Rough figures, taken from calculations and perturbed at random.

Approximate HSE06+SOC predicts the conduction-band offset (second layer minus the first layer) for the In0.625Al0.375As0.6875Sb0.3125/In0.875Ga0.125As0.8125Sb0.1875 heterojunction (substrate: InAs(001)) to be about -0.56 eV.
The approximate dielectric-dependent hybrid+SOC prediction for the conduction-band offset (second layer minus the first layer) of the β-Al0.75In0.5Ga0.75O3/β-Ga1.75In0.25O3 heterojunction (substrate: β-In0.25Ga1.75O3(010)) is about -0.22 eV.
The approximate HSE06+SOC number for the conduction-band offset (second layer minus the first layer) of the AlSb0.9375As0.0625/InAs heterojunction (substrate: InAs(001)) is -1.49 eV.
Here the conduction-band offset (second layer minus the first layer) for the Ga0.375Al0.625P/Al0.9375Ga0.0625As0.25P0.75 heterojunction (substrate: Al0.875Ga0.125P(001)) is given by approximate HSE06+SOC as about -0.4 eV.
The approximate HSE06+SOC prediction for the conduction-band offset (second layer minus the first layer) of the ZnSe/ZnSe0.5625S0.4375 heterojunction (substrate: ZnSe(001)) is about 0.09 eV.
Note that the approximate dielectric-dependent hybrid+SOC conduction-band offset (second layer minus the first layer) for the KNb0.5Ta0.5O3/Ag0.5K0.5NbO3 heterojunction (substrate: SrTiO3(001)) (remark: this method failed a lab check: barrier for electrons) is about -0.36 eV.
The conduction-band offset (second layer minus the first layer) for InAs0.4375P0.5625/In0.8125Al0.1875P on InP(110), according to approximate HSE06+SOC, is about 0.26 eV.
With exchange and correlation described by approximate HSE06+SOC, the conduction-band offset (second layer minus the first layer) for the Ga0.5Al0.5P/Al0.8125In0.1875P heterojunction (substrate: GaP(001)) is -0.26 eV.
In the approximate HSE06+SOC description of the Ga0.4375Al0.5625N/Al0.8125In0.1875N heterojunction (substrate: GaN(10−10)), the conduction-band offset (second layer minus the first layer) is -0.45 eV.
Next is the Cd0.9375Mg0.0625S0.0625Se0.9375/Zn0.5Mg0.5Se0.4375Te0.5625 heterojunction (substrate: InP(001)), where approximate HSE06+SOC puts the conduction-band offset (second layer minus the first layer) at 1.3 eV.
In the case of the InP/In0.4375Al0.4375Ga0.125As heterojunction (substrate: InP(001)), the conduction-band offset (second layer minus the first layer) from approximate HSE06+SOC is 0.2 eV.
Approximate dielectric-dependent hybrid+SOC predicts the conduction-band offset (second layer minus the first layer) for the SrTi0.5Sn0.5O3/LaIn0.5Ga0.5O3 heterojunction (substrate: KTaO3(001)) (remark: this method failed a lab check: barrier for electrons) to be 0.40 eV.
